| formula | symmetry | method | result |
|---|---|---|---|
| Ga₃Sr₄ | C2/m, monoclinic | ML-r²SCAN | crystal binding energy relative to isolated atoms 2.58 eV per atom |
| NaBaPdF6 | P42nm | ML-r²SCAN | atomic volume 15.9 Å^3/atom |